a-Ag30Ge18Se30Te22 by ML-r2SCAN+rVV10 (remark: a learned potential made the glass) => density 6.28 g/cm³
HfMn3 (space group I4mm) by ML-r2SCAN meta-GGA => shear modulus 67 GPa
chalcopyrite BeGeAs2 by ML-r2SCAN meta-GGA => mean lattice thermal conductivity with one isotope of each element at 300 K by the Boltzmann equation in r2SCAN 54 W/(m K)
Ru2Ni(151) surface (space group Cmcm) by ML-r2SCAN meta-GGA => surface energy 2.59 J/m²
BaCeS3 (space group Cm) by ML-r2SCAN+rVV10 => mean electron effective mass 37 electron masses
(WO3)0.771(SiO2)0.188(Ga2O3)0.042 glass by ML-r2SCAN with HSE06's shift (remark: a learned potential made the glass; this method failed a lab check) => predicted Tauc gap 4.13 eV
Si6Te2F12 (space group P21/c), (102) surface by ML-r2SCAN+rVV10 => surface energy 0.14 J/m²
InAs0.9375Sb0.0625/AlAs0.125Sb0.875 on GaSb(001) by ML-HSE06 + spin-orbit coupling (remark: this method failed a lab check) => electron barrier from the first layer into the second 1.37 eV
La2AuGa2 (space group C2/m) by ML-r2SCAN meta-GGA => plasma frequency 2.29 eV
CaPdBr3Cl3(10-13) surface (space group P3m1) by ML-r2SCAN+rVV10 => ionization potential 7.27 eV
K12Ge2Te5 (space group R-3m), neutral Te vacancy, Te-rich by ML-r2SCAN meta-GGA => formation energy 4.00 eV
CoAs/GaN(10-10) by ML-r2SCAN with HSE06 band edges (remark: this method failed a lab check) => electron barrier 1.00 eV